Surrogate-model predictions for materials that may not exist (not first-principles results):

Within ML-r2SCAN with spin–orbit coupling, monoclinic Cl₃La₂ [C2/m] is found to have a valence spin splitting coefficient α of 0.0000 eV Å.